Estimates for ideal, clean interfaces

Pm-3m ZrRh3(110) on Fm-3m NiSi2(110) | ML-estimated r²SCAN+rVV10 | work of separation 4.47 J/m²
Ca(100) deposited on ScS(100) | ML-estimated r²SCAN+rVV10 | work of separation 0.79 J/m²
P4/mbm Nb3Si2(111) on P-3m1 HfS2(0001) | ML-estimated r²SCAN+rVV10 (remark: this method failed a lab check: work of separation) | work of separation 1.21 J/m²
MnSb(10-10) deposited on YCuS2(100) | ML-estimated r²SCAN+rVV10 (remark: this method failed a lab check: work of separation) | work of separation 0.61 J/m²